Estimates, from a fitted model

Quick answer: Rb2IrO3 has a room-temperature ML-estimated linear expansion coefficient of 14.1 10⁻⁶/K.
Cu1.84Ag0.16WSe4 sample notes — ML-estimated band gap energy should be 1.8 electron volts.